Estimates, from a fitted model

Columns: ML-estimated formation enthalpy [eV/atom]; ML-estimated thermal conductivity [W/mK]; ML-estimated Debye θ [K]
Cu5Sn3 is -0.05 63 289
La$_8$Se$_3$ is -1.2 7.3 194
Al$_3$Sc$_{0.2}$Y$_{0.8}$ is -0.47 35.1 467
HN$_3$ is 0.43 3.22 270
Ca$_3$PO$_6$ is -3.2 3.09 544
Eu$_3$AsI$_{12}$ is -1.1 0.58 111
In$_5$P$_3$O$_{15}$ is -2.3 5.6 422
AgSn is -0.01 55 187